# Output of a DFT surrogate for real and hypothetical materials

LuTiAsO6 (P312) by ML-r²SCAN shifted to the HSE06 gap => birefringence at long wavelengths 0.110